Surrogate-model predictions for real and hypothetical materials (not calculations).

crystal, symmetry, functional, estimated VBM–CBM gap [eV]
BaY2Te4, Cm, ML-HSE06, 1.36
C8H14ClNO, P2_1, ML-HSE06, 5.58
Ba6N3Te, P21/m, ML-HSE06, 0.00
Ag2Al2AuGa4Li3O12, C2/m, an ML model of an optimally tuned hybrid with spin-orbit coupling, 3.16
FePdSb2Zr2, R3m, ML-HSE06, 1.26
MnTeSe, P-3m1, ML-HSE06+D3, 0.00
NiMoO4, C2/m, ML-HSE06, 4.05
Al2LiNaTe4, Pc, ML-HSE06, 3.16
chromium(III) arsenite, R-3, ML-HSE06, 3.39
strontium lithium hydride, Pm-3m, ML-HSEsol, 3.00
TiTa2Se4, C2/m, ML-HSE06, 0.00
AgBi2CsO6Te, P2_13, ML-HSE06, 3.49